Surrogate-model predictions for possibly hypothetical materials (not calculations):

Compound & Functional & Unrelaxed work of separation [J/m²] \\
\hline
Al(111)/single-layer TiS$_{3}$ & ML-r2SCAN+rVV10 & 1.41 \\